# Neural-network predictions for materials that may not exist (not first-principles results)

Cu(110)/CsCl(110) Schottky contact by ML-r2SCAN+rVV10 with HSE06 band edges (remark: this method failed a lab check) -> n-type SBH 2.46 eV